Approximate values from a learned model for known or invented materials (not calculations):

formula & symmetry & theory & Debye characteristic temperature from the first moment of the phonon spectrum [K] \\
\hline
MnTc2O8 & C2/m & ML-r2SCAN+U+rVV10 & 736 \\
MnSc$_{2}$HfS$_{6}$ & R3 & ML-DFT (r2SCAN) & 395 \\